Properties predicted by machine learning for materials that may not exist

Sr2CaTeO6 (P1) by ML-r²SCAN => valence-band hole effective mass 6.6 m_0
CsCdIBr2 (No. 12) by ML-r2SCAN+rVV10 => valence-band hole effective mass 2.18 m_0
Mn3Cr4NiO16 (No. 4) by ML-r2SCAN+U => valence-band hole effective mass 5.3 m_0
NaAgBeS2 (No. 13) by ML-r2SCAN+rVV10 => valence-band hole effective mass 0.82 m_0
Mg2MnS3 (No. 71) by ML-r2SCAN+U => valence-band hole effective mass 1.23 m_0
ordered AgIn0.5Ga0.5S2 (No. 121) by ML-r2SCAN+rVV10 => valence-band hole effective mass 0.90 m_0
InGe2As (Pmn21) by ML-r2SCAN+rVV10 => valence-band hole effective mass 0.286 m_0
Li4Mn3Ni(PO4)4 (No. 6) by ML-r2SCAN+U => valence-band hole effective mass 7.7 m_0
CaFeSnO4 (No. 74) by ML-r2SCAN+U => valence-band hole effective mass 10.7 m_0
Bi3RuWNO8 (P21) by ML-r²SCAN => valence-band hole effective mass 3.3 m_0
BaRh(SO4)2 (No. 2) by ML-r²SCAN => valence-band hole effective mass 9.7 m_0
Sr2AlSbSe5 (No. 36) by ML-r2SCAN+rVV10, without spin-orbit coupling, averaged at 300 K, over all directions => average hole effective mass 0.69 m_0
Cs2CaI2Cl2 (No. 139) by ML-r2SCAN+rVV10 => valence-band hole effective mass 2.73 m_0
NaPuScAgS4 (No. 2) by ML-r2SCAN+rVV10 => valence-band hole effective mass 3.7 m_0
Ag2ZnAuF6 (P-1) by ML-r²SCAN => valence-band hole effective mass 7.5 m_0
BaFe2GeSe6 (No. 10) by ML-r²SCAN => valence-band hole effective mass 1.38 m_0